crystal, symmetry, case, functional, remark, result
Cs4Rb2U9Se24, "C2/m, #12", -, ML-r2SCAN+rVV10, -, shear modulus μ 12.4 GPa
Fe2CoBiO6, "Amm2, #38", -, ML-r2SCAN+U, -, CBM effective mass 5.9 m_0
Co/AlGaAs2(001) contact, -, -, ML-r²SCAN, -, interface energy 1.97 J m⁻²
Ag3VS4, "Pnma, #62", -, ML-r2SCAN+rVV10, -, predicted Eg 0.86 eV
Y4Co2Ag, "R-3m, #166", -, ML-r²SCAN, -, free-carrier plasma frequency 2.66 eV
LiBeP, P4/nmm, Si on P's site, ML-HSE, further charges may be stable, transition level ε(−1/0) measured from the VBM 0.33 eV
"In0.375Ga0.625As0.8125Sb0.1875/InAs1−xPx (x = 0.4375), coherently strained to (110)-oriented In0.25Ga0.75As", -, -, ML-HSE06 + SOC, this method failed a lab check, valence band offset Ev(first layer) − Ev(second layer) 0.30 eV
"In0.625Al0.0625Ga0.3125P/In0.3125Al0.6875As0.6875P0.3125, coherently strained to (001)-oriented InP", -, -, ML-HSE06 + SOC, this method failed a lab check, valence band offset Ev(first layer) − Ev(second layer) 0.01 eV
cubic VN(100)/tetragonal Cu2S(101) stack, -, -, ML-r2SCAN+rVV10 with HSE06 band edges, this method failed a lab check, barrier height ΦBn 0.46 eV
SrTiNi2, "P4/mmm, #123", -, ML-r²SCAN, -, ΔEf -0.13 eV atom⁻¹
Al5HPd3Ru3, P63/mmc, -, ML-r²SCAN, -, shear modulus μ 82 GPa
Si0.82B0.13Al0.05O1.743N0.111 glass, -, -, ML-r2SCAN with HSE06's shift, a learned potential made the glass; this method failed a lab check, predicted Eg (Tauc) 6.97 eV
Lu5Rh2, "C2/c, #15", -, ML-r²SCAN, -, predicted Eg 0.00 eV
(Ta2O5)0.51(La2O3)0.49 glass, -, -, ML-r²SCAN, a learned potential made the glass, static dielectric constant 21.0
Cd in the Ir matrix (T = 650 K), -, -, ML-r²SCAN, -, free energy of solute segregation to grain boundaries -0.81 eV
BaSrCa4(001) surface, "P2/m, #10", -, ML-RPBE, -, RPBE adsorption energy of C 2.77 eV
ZnOs, "P2/c, #13", -, ML-r²SCAN, -, electron-phonon resistivity at 300 K 25.6 micro-ohm cm
SrIn2ZrN4, "P-1, #2", -, ML-r²SCAN, -, static εr 18.9
LiBe2AlS4, Pc, "(010) surface, from the bulk band edges", ML-HSE, -, ionisation energy 7.12 eV
Sr3AlP3, "Cmce, #64", S incorporated on the P sublattice (S_P), ML-HSE, further charges may be stable, transition level ε(0/+1) measured from the VBM 1.79 eV
Rh(001) on olivine-type BeAl2O4(101), -, -, ML-r2SCAN+rVV10, this method failed a lab check, W_sep 1.67 J m⁻²
ScHf2Cu3, P4/mmm, -, ML-r²SCAN, -, predicted Eg 0.00 eV
CuCrZrSe4, "P4_122, #91", -, ML-r²SCAN, -, static εr 22.8
Th3Bi5S(001) surface, "C2/m, #12", -, ML-RPBE, -, RPBE adsorption energy of H 0.03 eV
Ba4Ti3O10, "Fmm2, #42", "native Ti interstitial (Ti_i), in the growth limit that most favours this defect", ML-r2SCAN with HSE06 band edges, further charges may be stable, formation energy for EF in the middle of the band gap -1.61 eV
CaNbCu, P21/c, -, ML-r²SCAN, -, free-carrier plasma frequency 2.48 eV
K2Na2HgSb2, "P4_2/mbc, #135", -, "ML-r2SCAN, quasi-harmonic to first order", -, average linear CTE at 300 K (r2SCAN) 30.9 ppm/°C
Cs3Ga6Ge7As4, "F-43m, #216", -, ML-r2SCAN+rVV10, -, predicted Eg 0.00 eV
Pb8Al15SbO40(110) surface, "Cm, #8", -, ML-r²SCAN, -, γ_surf 1.07 J m⁻²
YInAs2, "I-42d, #122", -, ML-HSE06+D3, -, predicted Eg 1.36 eV
1L HfS2/Al(111), -, -, ML-r2SCAN+rVV10 with HSE06 band edges, this method failed a lab check, barrier height ΦBn 0.28 eV
Sr3NiO4, P-43m, "interstitial Sr, in the growth that favours it most", ML-r2SCAN with HSE06 band edges, further charges may be stable, formation energy for EF in the middle of the band gap 3.10 eV